These notes report only estimates from a machine-learned model of what the named methods would give, not calculations or measurements. Some random noise has been added.

Using ML-DFT-r2SCAN, we find that the relaxed work of separation (cost per unit area of detaching the film, with the impurity on the more favourable face) for the Pb(111)/rock salt-type MgO(110) interface after the addition of fluorine at 0.43 monolayer coverage (remark: not checked against measurements) is 1.7 J m⁻².
The short answer is that the ML-r²SCAN+rVV10 relaxed adhesion energy (work per area to split the interface, minimized over which surface keeps the impurity) for the Au(111)/MoN-terminated δ-MoN-type MoN(112̄0) interface with 9.9e14 atoms/cm² of zirconium (remark: this method has passed no lab check, and failed one on pairs that react) is 3.9 J m⁻².
Turning to an overlayer of Pt(111) on Ga₂O₃(100) (β-gallia type) with an amount of manganese equivalent to 2/3 ML at the buried interface (remark: this method failed a lab check: a work of adhesion's change between two substrates), the ML-r²SCAN+rVV10 work of adhesion (energy per area to part the interface into relaxed surfaces, leaving the impurity where the energy is lower) amounts to 2.31 J m⁻².
Question: For Sb(0001)/Re-terminated rhenium diboride-type ReB₂(0001) with titanium impurities at 1.3e15 cm⁻² between film and substrate (remark: not checked against measurements), what is the relaxed work of separation (cost per unit area of detaching the film, with the impurity on the more favourable face) in ML-DFT-r2SCAN? Answer: about 2.6 J m⁻².
The ML-DFT-r2SCAN prediction for the work of separation of Cu(111) deposited over phosphorus impurities at 7.0e14 cm⁻² on rock salt-type TiN(001) (remark: not checked against measurements) is about 0.67 J m⁻².
As for an interface holding a sheet density of 1.3e15 hydrogen atoms per cm² between Sn(100) and V-terminated 211 MAX-type V₂AlC(0001) (remark: not checked against measurements), the relaxed work of separation with ML-DFT-r2SCAN comes out at 0.5 J m⁻².
In the case of the Sn(100)/Fe2P-type Pd₂Si(112̄1) interface with 0.25 ML of nitrogen (remark: not checked against measurements), the interfacial work of separation from ML-DFT-r2SCAN is about 1.6 J m⁻².
Next is Rh(111) on monoclinic tungsten trioxide-type WO₃(010) with 6.3e14 atoms/cm² of boron where the two meet (remark: not checked against measurements), where ML-DFT-r2SCAN puts the relaxed separation work (lower of the values for leaving the impurity on the film or on the substrate) at 1.2 J m⁻².
According to ML-r²SCAN+rVV10, the relaxed separation work (lower of the values for leaving the impurity on the film or on the substrate) for Sn(100)/fluorite-type CaF₂(111) with 14.0 atoms of phosphorus per square nanometre between film and substrate (remark: this method failed a lab check: a work of adhesion's change between two substrates) equals 0.3 J m⁻².
Entry for Ru(0001) deposited over silicon at a dose of 8.0e14 cm^-2 on rock salt-type MgO(001) (remark: not checked against measurements): ML-DFT-r2SCAN work of separation (relaxed separated slabs minus the joined interface, per unit area, with the impurity on its preferred side) = about 0.2 J m⁻².
For the Ru(0001)-on-anti-CdI2-type Ta₂C(011̄2) interface carrying oxygen at a coverage of 0.43 ML (remark: this method has passed no lab check, and failed one on pairs that react), the ML-r²SCAN+rVV10 relaxed work of adhesion is 2.9 J m⁻².
Using ML-r²SCAN+rVV10, we find that the relaxed separation energy per unit area for the Cu(001)/ζ-Fe2N-type V₂C(111) junction incorporating fluorine at an areal density of 11.2 nm^-2 (remark: this method has passed no lab check, and failed one on pairs that react) is 0.55 J m⁻².
With exchange and correlation described by ML-DFT-r2SCAN, the work of separation for V-terminated 211 MAX-type V₂AlC(0001) coated with Sn(100), with manganese at 6.1 atoms per nm² at the boundary (remark: not checked against measurements) is 3.29 J m⁻².
